However they are worded, all statements below give machine-learned estimates of the named method's results, not calculations or measurements. Some random noise has been added.

If estimated r2SCAN is used for Sn at a site normally held by Si at the Si(001) face beneath a layer of Sb (remark: an idealized interface), the resulting segregation energy (minimum dopant energy over interface sites minus its energy within the semiconductor) is -0.61 eV.
System: the Ru interstitial at the interface that Ge(001) forms with LaGa2 (remark: an idealized interface); functional: estimated r2SCAN; interfacial segregation energy: -2.5 eV.
Applied to the Al interstitial located at the Si(001)/amorphous Tb2O3 boundary (remark: an idealized interface; a learned potential made the glass), estimated r2SCAN gives the minimum segregation energy (interface minus semiconductor interior, at the most favourable site) as -4.0 eV.
Result for Mg at a site normally held by Si at the interface of WGe2 on Si(001) (remark: an idealized interface), estimated r2SCAN level, interfacial dopant segregation energy: -3.14 eV.
Within estimated r2SCAN, the minimum segregation energy (interface minus semiconductor interior, at the most favourable site) for Bi at a site normally held by Si at the PdGa5 (relaxed from COD 1522867)/Si(110) interface (remark: an idealized interface) comes to -2.0 eV.
The value we adopt for the estimated r2SCAN segregation energy (energy change on moving the dopant from inside the semiconductor to its most stable interface site) of an interface between ZrW2 (relaxed from COD 1540828) and Si(110) containing the Zr interstitial (remark: an idealized interface) is -2.8 eV.
For reference, the estimated r2SCAN segregation energy (minimum dopant energy over interface sites minus its energy within the semiconductor) for an extra Ru atom between lattice sites at the interface of NbAu2 (relaxed from COD 1510446) on Si(111) (remark: an idealized interface) is -1.8 eV.
The estimated r2SCAN functional places the segregation energy (energy change on moving the dopant from inside the semiconductor to its most stable interface site) for a single Nb interstitial sitting between the VGe2 film and the Si(110) surface (remark: an idealized interface) at about -2.76 eV.
Estimated r2SCAN predicts the best-site segregation energy for the Zr5Ge3/SiGe(110) heterointerface hosting the Sb-on-Si substitution (remark: an idealized interface) to be about -1.1 eV.
[estimated r2SCAN] The segregation energy per atom (most stable interface position minus a position inside the semiconductor) for the C_Ge substitutional defect where W meets Ge(001) (remark: an idealized interface) is -2.1 eV.
Note on Sn on the Si sublattice placed at the Pt2Sn3 (relaxed from COD 1522860)-on-Si(110) interface (remark: an idealized interface): interface segregation energy (lowest-energy interface site minus semiconductor bulk site) with estimated r2SCAN is -0.6 eV.
